ML-r2SCAN+rVV10 gives triclinic Ag9Ce2Te18Tl3Zn6 [P-1] a compression modulus of 41 GPa.